Machine-learning estimates, not calculations

A Lu-on-Ti substitution adjacent to interstitial vanadium in rutile TiO$_2$ was studied in ML-estimated DFT-HSE06, where its E$_{bind}$ for E$_F$ = E$_v$ + E$_g$/2 (positive if bound) equals 0.3 eV.
Within estimated HSE06, the nearest-neighbour configuration of one Ti atom in place of a host Mg atom and the Ca-on-Mg substitution in rock-salt MgO is found to have a binding energy for E_F pinned at the valence band's top of -0.01 eV.
Within ML-estimated HSE06, the As_C-Co_i pair in 4H-SiC is found to have an energy released by the reaction As_C(+1) + Co_i(0) → As_C–Co_i(+1) of 0.13 eV.
Within surrogate HSE06, the Sc_Mo-H_i pair in bulk 2H-MoS2 is found to have a neutral complex dissociation energy of 1.77 eV.
A complex of La occupying one Hf site and the Cu interstitial at nearest-neighbour separation in HfZrO4 (Pc) (an ordered alloy) was studied in ML-predicted HSE06, where its pair binding energy at total charge -2 equals 0.31 eV.
Within ML-HSE06, substitutional Se on the N sublattice paired with interstitial F in wurtzite GaN (remark: shallow levels aren't counted) is found to have a +2/0 transition level relative to the CBM (downward) of 2.97 eV.
Within ML-HSE06, the Sc_Ga substitutional defect paired with Ti substituting for Ga at nearest-neighbour distance in β-Ga2O3 is found to have an energy released by the reaction Sc_Ga(0) + Ti_Ga(+1) → Sc_Ga–Ti_Ga(+1) of 0.11 eV.
Within surrogate HSE06, the Be interstitial and N occupying one O site on neighbouring sites in HfSiO4 (I41/amd) is found to have a binding energy (positive if they attract) (N_O(-1) + Be_i(0) → N_O–Be_i(-1)) of 0.43 eV.